Machine-learning estimates for materials that may not exist.

ML-DFT-r2SCAN gives ZrCuSeIn (space group P6<sub>3</sub>mc) an interband ε<sub>2</sub> at 2 eV of 15.4.